Learned estimates of DFT results for known or invented materials

an ML model of an optimally tuned hybrid with spin-orbit coupling run on Zn4TeS3 (space group R3m) finished: estimated energy band gap = 1.6 eV
ML-HSE06 run on CuAu2Te3 (space group R-3m) finished: estimated energy band gap = 0.0 eV
ML-HSE06 run on LuBiS3 (space group Pnma) finished: estimated energy band gap = 2.4 eV
ML-DD-r2SCANH with spin-orbit coupling run on Al3BiI4O4 (space group P-1) finished: estimated energy band gap = 3.5 eV